# Surrogate-model predictions for real and hypothetical materials (not simulated directly)

compound	space group	system	functional	remark	result
Ca6Te5Se	C2/m	(001) face, from the bulk band edges	ML-DFT-HSE06	-	ionisation energy 4.95 eV
a-Si0.88Ti0.12OxNy (N/(N+O) = 0.07)	-	-	an ML model of a learned potential	-	mass per unit volume 2.32 g/cm^3
β-AlIn0.5Ga0.5O3–β-Al0.5In0.25Ga1.25O3 heterointerface grown on β-Al1.5In0.5O3(010)	-	-	an ML model of a dielectric-dependent hybrid + spin-orbit coupling	this method failed a lab check	ΔEc (β-Al0.5In0.25Ga1.25O3 relative to β-AlIn0.5Ga0.5O3) 0.21 eV
Ir3As4	C2/m	-	ML-DFT-r2SCAN	-	Drude plasma frequency 3.77 eV
Hf/SiGe(001) Schottky contact	-	-	ML-r2SCAN with HSE06 band edges	this method failed a lab check	Schottky barrier Φn 0.43 eV
Ag2HfSe3	P21/c	Ag(i) defect	ML-DFT-HSE06	further charges may be stable	(+1/0) thermodynamic transition level above the valence band edge 1.37 eV
Pnma LaYO3(110) on P-3m1 MgBr2(0001)	-	-	ML-r2SCAN+rVV10	this method failed a lab check	work per unit area to separate the interface into two free surfaces 0.23 J m⁻²
BaHf0.5Ti0.5O3/PbZrO3 on BaHf0.5Ti0.5O3(001)	-	-	an ML model of a dielectric-dependent hybrid + spin-orbit coupling	this method failed a lab check	ΔEv (BaHf0.5Ti0.5O3 relative to PbZrO3) -0.85 eV
BaPtIn	Pnma	(210) face	an ML model of the study of adsorption in HSE06 (starting from r2SCAN's structures)	-	DFT-HSE06 adsorption energy of atomic hydrogen -0.36 eV
Ti3C2N	P-3m1	(0001) surface	ML-DFT-r2SCAN	-	vacuum work function 4.96 eV
Ba3Y2Ge2O10	C2/c	-	ML-r2SCAN+rVV10	-	bulk modulus B0 102 GPa
AgZnF3	Pm-3m	(210) face, from the bulk band edges	ML-DFT-HSE06	-	ionisation energy 7.96 eV
CaPd(CO3)2	I4122	-	ML-DFT-r2SCAN	-	bulk modulus B0 82 GPa
F-43m AlP(100) on R-3m RbSmO2(10-14)	-	-	ML-r2SCAN+rVV10	this method failed a lab check	work per unit area to separate the interface into two free surfaces 1.50 J m⁻²
amorphous Si80Y13Sr7 oxide	-	-	ML-DFT-HSE06	a learned potential made the glass	predicted band gap (tail states included) 5.81 eV
MgAl2Te3Se	P21	(101) face	ML-r2SCAN+rVV10	-	ionisation energy 5.80 eV
Cr(110) on top of Si2N2O(110) (sinoite type)	-	-	ML-r2SCAN+rVV10 with HSE06 band edges	-	Schottky barrier Φn 3.76 eV
Hf5Si3/Si(001) Schottky contact, with segregated Se	-	-	ML-DFT-r2SCAN	-	interface energy per unit area 0.80 J m⁻²
Nb3C2	P-3m1	(01-17) face	ML-DFT-r2SCAN	-	vacuum work function 3.80 eV
RbLaZnS3	Cmcm	(010) face, from the bulk band edges	ML-DFT-HSE06	-	ionisation energy 4.34 eV
R-3m RbLaO2(10-14) on Pnma GeS(100)	-	-	ML-r2SCAN+rVV10	this method failed a lab check	work per unit area to separate the interface into two free surfaces 0.71 J m⁻²
Li3Au5S4	R-3m	-	ML-HSEsol	-	predicted E_gap 2.44 eV
Cr4SbAs3S12	P-1	-	ML-DFT-r2SCAN	without LO-TO splitting	ω_max(Γ) 387 cm-1
Y3NiGa3Ge2	P-62m	-	ML-DFT-r2SCAN	-	predicted E_gap 0.00 eV
As-doped Ru at 500 K	-	-	ML-DFT-r2SCAN	-	GB segregation free energy -0.97 eV
a-Ge29Se41Te30	-	-	ML-r2SCAN+rVV10	a learned potential made the glass	E 17.6 GPa
Sr3Au4Te2	C2/m	-	ML-DFT-r2SCAN	-	bulk modulus B0 50.1 GPa
InAlAs (43.75% In)–MgSSe (81.25% Se) heterointerface grown on InP(001)	-	-	ML-HSE06 + spin-orbit coupling	this method failed a lab check	ΔEv (In0.4375Al0.5625As relative to MgS0.1875Se0.8125) 1.69 eV
CaH2 (calcium hydride)	Pnma	-	ML-r2SCAN and HSE06	-	total (electronic + ionic) dielectric constant 10.5
K8BaSr4Mg3F24	P-1	-	ML-DFT-r2SCAN	-	predicted E_gap 7.28 eV
monolayer HfSe2 on Cu(111)	-	-	ML-r2SCAN+rVV10 with HSE06 band edges	this method failed a lab check	Schottky barrier Φn 0.17 eV
In4PbGa3	I4/mcm	(114) face	ML-DFT-r2SCAN	-	surface energy σ 0.42 J m⁻²